the junction between InAs and In0.375Al0.625As0.375Sb0.625, coherently strained to (001)-oriented InP was studied in ML-HSE06 with spin–orbit coupling (remark: this method failed a lab check), where its valence band offset Ev(InAs) − Ev(In0.375Al0.625As0.375Sb0.625) equals -0.29 eV.